YRh5 on β-Ga2O3(001) | ML-r²SCAN | γ_int: -0.09 J/m^2
Sr2YSbO6 (space group P21/c), Si on Sb's site | ML-HSE (remark: further charges may be stable) | (0/−1) level relative to the valence band maximum: 1.31 eV
tetragonal TaRu(101) on top of rhombohedral Sb2Te2Se(0001) | ML-r²SCAN+rVV10 with HSE06 band edges (remark: this method failed a lab check) | Ec − EF at the interface: -0.23 eV
orthorhombic Rb2F3 (space group Cmc21) | ML-r²SCAN+rVV10 (remark: without LO-TO splitting) | highest phonon wavenumber at q = 0 (without LO–TO splitting): 378 cm-1
amorphous Zr83Ta13Hf4 oxide | ML-r²SCAN+rVV10 (remark: a learned potential made the glass) | ΔE_form: -3.58 eV per atom
tetragonal YBiAs2O8 (space group I-4m2) | ML-r²SCAN | isotopically pure average lattice thermal conductivity at room temperature (r2SCAN, BTE): 5.1 W/(m K)
tetragonal HfAg2Cs2Te4 (space group P42/mcm) | ML-r²SCAN+rVV10 | E_form: -0.90 eV per atom
tetragonal Nb5Sr3O15 (space group P4/mbm), neutral vacancy on the niobium sublattice (V_Nb), at the Nb-rich extreme | ML-r²SCAN | E_f: 4.55 eV
tetragonal ZnRh4Sr2Ge3 (space group P-4m2) | ML-r²SCAN | plasma frequency: 3.71 eV
La3Sn7 contact to diamond(110) | ML-r²SCAN with HSE06 band edges (remark: this method failed a lab check) | Ec − EF at the interface: 4.10 eV
monoclinic Cs2SiSe3 (0 1 0) surface (space group C2/m) | ML-r²SCAN+rVV10 | specific surface energy: 0.22 J/m^2
YRh2 contact to CdS(10-10) | ML-r²SCAN with HSE06 band edges (remark: this method failed a lab check) | Ec − EF at the interface: -0.06 eV
monoclinic Ga2Se3(010)/MgCu2-type NdPt2(110) | ML-r²SCAN+rVV10 (remark: this method failed a lab check) | W_sep: 1.85 J/m^2
bilayer TiGeTe | ML-r²SCAN+rVV10 (remark: this method failed a lab check) | work of separation W_sep: 0.462 J/m^2
SeAuSb3 (space group P21/m) | ML-r²SCAN+rVV10 | E_form: -0.06 eV per atom
monoclinic Au3Ag3GaCrV (space group C2/m) | ML-r²SCAN+U | shear modulus of elasticity: 33.3 GPa
LaHf6Fe7Si3Ge6 (space group P-4m2) | ML-r²SCAN | E_form: -0.52 eV per atom
amorphous Al52Ta29Zr19 oxide | ML-r²SCAN+rVV10 (remark: a learned potential made the glass) | density: 5.46 g/cm³
cubic CoCu7 (space group Im-3m), neutral vacancy on the copper sublattice (V_Cu), at the Cu-rich extreme | ML-r²SCAN | E_f: 1.07 eV
orthorhombic HgBr2 (1 0 0) surface (space group Ibam) | ML-r²SCAN+rVV10 | specific surface energy: 0.14 J/m^2
tetragonal AlTl2As3 (space group I-4m2) | ML-G0W0 with spin-orbit coupling | estimated Eg: 0.18 eV
triclinic Sc8FeI7O32 (space group P1) | ML-r²SCAN | bulk elastic modulus: 76 GPa
monoclinic SrVO5As (space group C2/c) | ML-HSE | electronic dielectric constant: 4.00
monoclinic Ta2Mg2O7 (space group P21/c), tantalum self-interstitial (Ta_i) | ML-HSE (remark: further charges may be stable) | (+1/0) level relative to the valence band maximum: 4.47 eV
Be contact to InAlAs2(110) | ML-r²SCAN | γ_int: 1.70 J/m^2
Zn0.875Cd0.0625Mg0.0625S/Al0.0625Ga0.9375P on Al0.4375Ga0.5625As(001) | ML-HSE06+SOC (remark: this method failed a lab check) | VBO (Zn0.875Cd0.0625Mg0.0625S relative to Al0.0625Ga0.9375P): -1.07 eV
monoclinic W5HfC4 (space group C2/m) | ML-r²SCAN | E_form: -0.19 eV per atom
cubic Na3SbO3 (space group I-43m), gold substitutional on oxygen (Au_O) | ML-r²SCAN with HSE06 band edges (remark: further charges may be stable) | (+1/0) level relative to the valence band maximum: 1.78 eV
orthorhombic GaMgB6 (space group Cmce) | ML-r²SCAN (remark: without LO-TO splitting) | highest phonon wavenumber at q = 0 (without LO–TO splitting): 1002 cm-1
orthorhombic ZnNa2O2 (0 1 0) surface (space group Ibam) | ML-r²SCAN | VBM depth below vacuum: 3.60 eV
monoclinic SnCdAgLiSe2S2 (space group C2), temperature: 300 | ML-r²SCAN | isotopically pure average lattice thermal conductivity at room temperature (r2SCAN, BTE): 1.42 W/(m K)
amorphous Si57Sr35Al8 oxynitride with 36% N | ML-r²SCAN+rVV10 (remark: a learned potential made the glass) | ΔE_form: -2.45 eV per atom